Crystal, Symmetry, Method, ρ0 × λ [×10⁻¹⁶ Ω m²]
WTi2Rh9, P4/mbm, ML-r2SCAN, 9.6
Zr3WLi8, "P1, #1", ML-r2SCAN, 30.7
Ba2Ni2Rh, P-3m1, ML-r2SCAN, 27.6
CaRh3Cu2, "P6/mmm, #191", ML-r2SCAN, 13.5
Ba5Ga3, "I4/mcm, #140", ML-r2SCAN, 49.3
SnTaS2, "P-6m2, #187", ML-r2SCAN, 20.7
YTa8Al2Sn2Pd, "P1, #1", ML-r2SCAN, 21.2
Sc2Ni10Sn3As16Rh3, "Pc, #7", ML-r2SCAN, 24.0
Y2Sn, "Pnma, #62", ML-r2SCAN, 46.3
La3CoTe2, "I4/mmm, #139", ML-r²SCAN+rVV10, 33.1
Sr2In4Ga3Al, "P-4m2, #115", ML-r2SCAN, 28.3
Na2CrV2Se6, "R-3m, #166", ML-r2SCAN, 114